Machine-learned estimates follow: all values approximate what the named method would give, and none is a calculation or measurement. Some random noise has been added.

What does estimated r²SCAN+rVV10 give for the relaxed work of separation of the Ag (111)/anti-rutile-structured Ti₂N (101) interface with a sheet density of 9.7e14 N atoms per cm² (remark: this method has passed no lab check, and failed one on pairs that react)? 1.6 J m⁻².
According to estimated r2SCAN, the work of separation for the Ni (111)/Si₃N₄ (0001) (α-silicon nitride type) boundary decorated with O at 1.9 atoms per nm² (remark: not checked against measurements) equals 2.17 J m⁻².
For the relaxed film-substrate work of separation for Mn5Si3-structured Ti₅Si₃ (10-10) coated with W (110), with 5.9e14 atoms/cm² of Cr at the boundary (remark: this method has passed no lab check, and failed one on pairs that react), the estimated r²SCAN+rVV10 value is about 4.6 J m⁻².
The estimated r²SCAN+rVV10 prediction for the work of separation of ZrO₂ (100) (polar orthorhombic hafnia type) covered first with B at 6.5 atoms per nm² and then with Ni (111) (remark: this method failed a lab check: a work of adhesion's change between two substrates) is about 2.0 J m⁻².
